Note: every value here is a machine-learned estimate of the named method's result; none was calculated or measured. Some random noise has been added.

The ML-estimated DFT-r2SCAN number for the bulk-to-interface segregation energy of a single hydrogen interstitial in the interfacial region of ScAs (rock salt)/Ge (100) (remark: an idealized interface) is -1.0 eV.
In the ML-estimated DFT-r2SCAN description of the W/SiGe (100) interface with a substitutional bismuth atom (remark: an idealized interface), the solute segregation energy (energy with the dopant at its preferred interface site less that with it in the semiconductor) is -0.6 eV.
If you need the interfacial dopant segregation energy for interstitial fluorine at the interface of Na on Si (110) (remark: an idealized interface), ML-estimated DFT-r2SCAN gives about -3.7 eV.
Method: ML-estimated DFT-r2SCAN; property: segregation energy (minimum dopant energy over interface sites minus its energy within the semiconductor); structure: the Pt_i defect at the plane of contact between C49-TiSi2 and Ge (111) (remark: an idealized interface); value: about -1.82 eV.
Note on the V3Pd (relaxed from COD 1523039)/Ge (110) heterointerface hosting tin on a host lattice site (remark: an idealized interface): segregation energy per dopant atom with ML-estimated DFT-r2SCAN is -0.3 eV.
